Crystal & Symmetry & Case & Functional & Remark & Result \\
\hline
AlRuMg(10-12) slab & P-6m2, No. 187 & - & ML-DFT (r2SCAN) & - & surface energy 1.43 J/m2 \\
amorphous Hf0.9Al0.1O1.19N0.51 on GaN & - & - & ML-r²SCAN with hybrid band edges & a learned potential made the glass; this method failed a lab check & electron barrier 1.17 eV \\
In5Th6B2C6(11-23) slab & R-3, No. 148 & - & ML-DFT (r2SCAN) & - & work function 3.20 eV \\
TiZr3O(110) slab & Pm-3m, No. 221 & - & ML-DFT (r2SCAN) & - & work function 3.19 eV \\
CrCs3F6 & C2/m, No. 12 & - & ML-r²SCAN+U & - & bulk modulus 31.2 GPa \\
ordered CdS0.25Se0.75 & P-43m, No. 215 & interstitial Cd (Cd_i) diffusion, ion charge: 2, path: the easiest & ML-r²SCAN+rVV10 on a learned potential's paths & - & migration barrier 0.51 eV \\
Ba2MgH2O2 & I4/mmm & - & ML-hybrid DFT (HSE06) & - & predicted band gap 3.73 eV \\
Ga2Mn28Zr9Si3Ge2 & P1, No. 1 & Si and Mn on each other's sites, charge: 0 & ML-DFT (r2SCAN) & - & energy to exchange two nearby atoms 0.32 eV \\
Ga6YSi9N19 & Pca2_1, No. 29 & - & ML-DFT (r2SCAN) & - & static dielectric constant 10.5 \\
Y4Nb7Si7Pd24(100) slab & C2/m, No. 12 & - & ML-DFT (r2SCAN) & - & adsorption energy of NH2 by r2SCAN -1.34 eV \\
a-(SrO)0.518(ZnO)0.467(Sc2O3)0.015 & - & - & ML-DFT (r2SCAN) & a learned potential made the glass & static dielectric constant 13.2 \\
Pd3ScY2 & P-3m1, No. 164 & - & ML-DFT (r2SCAN) & - & shear modulus 31.5 GPa \\
V(110)/Sr-terminated SrZrO3(010) (orthorhombic perovskite type) stack & - & - & ML-r²SCAN+rVV10 & this method failed a lab check & work of separation 1.46 J/m² \\
film of crystalline W3Ti on a-HfO2 & - & - & ML-DFT (r2SCAN) & a learned potential made the glass & unrelaxed work of separation 3.39 J/m² \\
Sn2Hf3(001) slab & P4/n, No. 85 & - & ML-DFT (r2SCAN) & - & surface energy 1.48 J/m2 \\
bilayer TaOsSe4 & - & - & ML-r²SCAN+rVV10 & this method failed a lab check & work of separation 0.356 J/m² \\